Estimated by a model fitted to DFT

monoclinic ZrO2 (P21/c), Mg_Zr-Se_O complex by estimated HSE06 => binding energy evaluated at the host's own trapped hole's level 2.11 eV
wurtzite ZnO (P63mc), complex of an As_O substitution and Na in place of one Zn atom by ML-estimated HSE06 => pair binding energy (As_O(+3) + Na_Zn(-1) → As_O–Na_Zn(+2)) 2.38 eV
zinc-blende GaAs (F-43m), Sr atom occupying a Ga site beside a Re_Ga substitution by ML-HSE06 => fixed-charge binding energy (q = 0) 0.47 eV
molybdenite (MoS2) (P63/mmc), missing Mo atom beside Y on the Mo site by surrogate HSE06 => binding energy of the complex formed via Y_Mo(-1) + v_Mo(0) + h⁺ → Y_Mo–v_Mo(0) 1.59 eV
diamond (C), S on C's site next to interstitial N by surrogate HSE06 => binding energy for E_F pinned at the conduction band's bottom 2.28 eV
α-GaN, Hf substituting for Ga beside Cd on the Ga site by surrogate HSE06 => pair binding energy at total charge +1 0.17 eV
alpha-Al2O3 (R-3c), B substituting for Al adjacent to the Ga-on-Al substitution by ML-predicted HSE06 => binding energy (positive if they attract) (B_Al(-2) + Ga_Al(0) → B_Al–Ga_Al(-2)) 0.84 eV
anatase TiO2, P_Ti substitution paired with interstitial Ni by ML-HSE06 => binding energy for P_Ti(+1) + Ni_i(0) → P_Ti–Ni_i(+1) 0.5 eV
diamond cubic Si (Fd-3m), N interstitial directly beside a single K atom replacing Si by ML-HSE06 => charge-conserving binding energy for K_Si(+1) + N_i(+1) → K_Si–N_i(+2) 1.32 eV
zinc-blende ZnS (F-43m), K on Zn's site next to interstitial Co by ML-estimated HSE06 => binding energy with pair and constituents neutral 3.83 eV
2H-WSe2, complex of Ga substituting for W and K substituting for W by ML-estimated HSE06 => complex binding energy with E_F at the valence band's top 1.55 eV
beta-Si3N4, first-neighbour pair formed by P on the Si sublattice and Ca substituting for Si by ML-HSE06 => defect-pair binding energy for Ca_Si(0) + P_Si(+1) → Ca_Si–P_Si(+1) 0.84 eV